Zr2Pt2CuSb exhibits an ML-estimated hardness of 9.3 gigapascals.
The room-temperature ML-estimated formation enthalpy of dysprosium oxyfluoride is -4.2 eV/atom.